Machine-learning estimates, not calculations

ML-predicted r²SCAN+rVV10 gives a P63/mmc Ru(0001)/Pnma Ca2Si(001) junction (remark: this method failed a lab check: work of separation) a work of separation of 2.52 J/m².
ML-predicted r²SCAN+rVV10 gives an I4/mmm TaNi2(001)/P4/mmm TiAlN2(001) [rock salt (100)] junction a work of separation of 3.33 J/m².
ML-predicted r²SCAN+rVV10 gives Im-3m Li(111) on I4/mcm Zr2Si(101) a work of separation of 1.83 J/m².
ML-predicted r²SCAN+rVV10 gives a Pnma PdGe(101)/P-3m1 HfTe2(0001) junction a work of separation of 0.8 J/m².
ML-predicted r²SCAN+rVV10 predicts that a Pnnm CaBr2(010)/R-3m NaScO2(10-14) junction has a work of separation of 0.4 J/m².
ML-predicted r²SCAN+rVV10 predicts that a Fdd2 PtF4(010)/P42/mnm TiO2(101) junction has a work of separation of 1.03 J/m².
ML-predicted r²SCAN+rVV10 gives P-6m2 LiPd(0001) on Cmc21 Si2N2O(100) (remark: this method failed a lab check: work of separation) a work of separation of 3.65 J/m².
ML-predicted r²SCAN+rVV10 gives P4/mmm FePt(001) on Fd-3m LiZn(111) a work of separation of 3.02 J/m².
ML-predicted r²SCAN+rVV10 gives P63/mmc Cd(0001) on Fm-3m DyH2(110) a work of separation of 1.15 J/m².
ML-predicted r²SCAN+rVV10 gives a P-3m1 PtSe2(0001)/I4/mmm Mn2Au(001) junction a work of separation of 1.75 J/m².
ML-predicted r²SCAN+rVV10 predicts that Pm-3m Ni3Si(110) on Pnma SrCaSn(100) (remark: this method failed a lab check: work of separation) has a work of separation of 2.18 J/m².
ML-predicted r²SCAN+rVV10 gives P6/mmm HfB2(0001) on I4/mmm La2BiO2(103) a work of separation of 2.48 J/m².
ML-predicted r²SCAN+rVV10 predicts that a Pm-3m NiAl(110)/P42/mnm SnO2(100) junction (remark: this method failed a lab check: work of separation) has a work of separation of 2.26 J/m².
ML-predicted r²SCAN+rVV10 predicts that an I4/mmm Gd2BiO2(001)/P-3m1 Sm2O2S(0001) junction (remark: this method failed a lab check: work of separation) has a work of separation of 1.75 J/m².
ML-predicted r²SCAN+rVV10 predicts that I41/amd Mo2N(001) on Pm-3m AuZn(100) has a work of separation of 2.64 J/m².
ML-predicted r²SCAN+rVV10 predicts that a P4/mmm BaNb4O6(001)/Fm-3m CrN(100) junction (remark: this method failed a lab check: work of separation) has a work of separation of 2.72 J/m².